MgAl2Ta2O9 (space group #9)
functional: ML-r2SCAN
conduction-band effective mass: 1.96 m0

RbI2 (space group #52)
functional: ML-r2SCAN
conduction-band effective mass: 1.91 m0

Rb2NaB12C3N9 (space group P-6m2)
functional: ML-r2SCAN+rVV10
conduction-band effective mass: 0.53 m0

CaPtGa2O5 (space group #62)
functional: ML-r2SCAN
conduction-band effective mass: 0.55 m0

Rb4Cu2HgO4 (space group #12)
functional: ML-r2SCAN+U
conduction-band effective mass: 1.30 m0

La9FeAg7Po7Te11 (space group #1)
functional: ML-r2SCAN+rVV10
conduction-band effective mass: 4.5 m0

C10H20Cl2N2O2Si2 (space group #14)
functional: ML-r2SCAN+rVV10
conduction-band effective mass: 5.6 m0

PbMn2Br6 (space group C2/m)
functional: ML-r2SCAN+U+rVV10
conduction-band effective mass: 1.06 m0

Li2Cr2O7 (space group #2)
functional: ML-r2SCAN
conduction-band effective mass: 14.7 m0

ZrFCl3 (space group #46)
functional: ML-r2SCAN+rVV10
conduction-band effective mass: 4.6 m0

K2HgNpCl6 (space group Cc)
functional: ML-r2SCAN+rVV10
conduction-band effective mass: 24.8 m0

Rb6Be8O11 (space group #62)
functional: ML-r2SCAN
conduction-band effective mass: 0.51 m0

Tb2MgSe4 (space group Fd-3m)
functional: ML-r2SCAN
conduction-band effective mass: 0.38 m0

TlHgSe (space group C2/m)
functional: ML-r2SCAN+rVV10
conduction-band effective mass: 0.29 m0

CuBeP (space group P4/nmm)
functional: ML-r2SCAN
conduction-band effective mass: 0.35 m0

EuAlH5 (space group #19)
functional: ML-r2SCAN
conduction-band effective mass: 0.81 m0

Tl2VI5 (space group Fmm2)
functional: ML-r2SCAN+U+rVV10
conduction-band effective mass: 5.0 m0

Sn7F16 (space group #15)
functional: ML-r2SCAN+rVV10
conduction-band effective mass: 1.49 m0

NaPb2Cl5 (space group P21/c)
functional: ML-r2SCAN+rVV10
conduction-band effective mass: 1.20 m0

K3CoF6 (space group P4/n)
functional: ML-r2SCAN+U
conduction-band effective mass: 48 m0

BaYAuTe2S (space group #63)
functional: ML-r2SCAN+rVV10
conduction-band effective mass: 0.55 m0

KCuPdSe5 (space group #11)
functional: ML-r2SCAN
conduction-band effective mass: 0.88 m0

Cs2Li6Ti3SnF24 (space group P-31c)
functional: ML-r2SCAN
conduction-band effective mass: 47 m0

C24H16Cl4Cu2FeMg8 (space group #2)
functional: ML-r2SCAN+rVV10
conduction-band effective mass: 3.2 m0